Surrogate-model predictions

estimated r²SCAN gives Ru migration by the interstitial mechanism in ZrO2 (P21/c) (monoclinic, charge 0) a migration barrier of 2.56 eV.

ML-HSE gives migration of the barium interstitial in silicon carbide (SiC) (P6_3mc) (4H, doubly positive) a migration barrier of 2.37 eV.

ML-estimated r²SCAN predicts that aluminum-vacancy-assisted migration of aluminum-site lithium in alumina (Al2O3) (C2/m) (θ-phase, net charge -5) has a migration barrier of 2.15 eV.

estimated r²SCAN gives migration of the copper interstitial in hafnium oxide (HfO2) (P2_1/c) (monoclinic, net charge 0) a migration barrier of 1.97 eV.

ML-HSE gives migration of the platinum interstitial in zinc selenide (ZnSe) (F-43m) (zinc-blende, singly positive) a migration barrier of 0.37 eV.